The following values are all machine-learning estimates of the named functional's results, rather than calculations or measurements. Some random noise has been added.

Using surrogate r2SCAN, we find that the dopant segregation energy (best interface site relative to the semiconductor interior, negative if the interface is preferred) for the Cu interstitial at the SiGe(110) face beneath a layer of PdSi (remark: an idealized interface) is -1.78 eV.
The surrogate HSE06 value of the binding energy of the added interstitial for one O atom in an interstitial position held at a cluster of one P substituted next to a vacancy in silicon (remark: all defects neutral) is about 2.6 eV.
Surrogate HSE06 neutral binding energy (referenced to the two isolated neutral defects, positive if pairing is favoured) for a defect pair in Si (Fd-3m) with vanadium on the Si sublattice next to Co occupying one Si site: 2.6 eV.
The bulk-to-interface transfer energy (dopant energy at the best interface site minus that in the semiconductor) for the N interstitial at the interface of amorphous Zr0.6Tm0.4O1.54N0.17 on Si(001) (remark: an idealized interface; a learned potential made the glass), according to surrogate r2SCAN, is about -2.27 eV.
With exchange and correlation described by surrogate r2SCAN, the relaxed separation energy per unit area for a film of Ag(001) on rutile-type IrO2(100) with 4.7 atoms of Al per square nanometre at the interface (remark: not checked against measurements) is 1.19 J/m².
Entry for an extra Cl atom on the monolayer in the first coordination shell of an adsorbed Ta atom in monolayer WSe2: surrogate HSE06 binding energy (drop in energy from two distant neutral defects to one neutral pair) = 2.9 eV.
For TaN-ended tungsten carbide-type TaN(10-11) covered first with B at 8.9 atoms per nm² and then with Bi(0001) (remark: this method has passed no lab check, and failed one on pairs that react), the surrogate r2SCAN+rVV10 impurity-modified work of separation is 1.2 J/m².
If surrogate HSE06 is used for zircon, ZrSiO4 containing interstitial Au and a single Zr interstitial as nearest neighbours, the resulting binding energy (neutral pair relative to its separate neutral parts, positive if bound) is 2.7 eV.
For the separation energy per unit area (after relaxation, impurity kept on the side that minimizes the energy) of Pd(001) in contact with baddeleyite-type ZrO2(-111) across an interface containing B at 1 monolayer coverage (remark: not checked against measurements), surrogate r2SCAN yields about 1.0 J/m2.
